Predictions of a model fitted to DFT (not first-principles results):

With ML-HSE06, we obtain for interstitial As in BaZn2As2 [P-3m1] (remark: further charges may be stable) an ε(0/-) − Ev of 0.4 eV. Calculations on a substitutional oxygen impurity at the fluorine site (O_F) in orthorhombic BaF4Zn [Cmc2_1] with ML-HSE06 (remark: further charges may be stable) yield an ε(0/-) − Ev of 2.7 eV. With ML-HSE06, we obtain for a substitutional zinc impurity at the gallium site (Zn_Ga) in chalcopyrite Ga0.5Al0.5N (remark: further charges may be stable) an ε(0/-) − Ev of 0.7 eV. With ML-r²SCAN+rVV10 with HSE06 band edges, we obtain for a substitutional magnesium impurity at the indium site (Mg_In) in monoclinic ordered AgInTe0.5Se1.5 [C2] (remark: further charges may be stable) an ε(0/-) − Ev of 0.0 eV.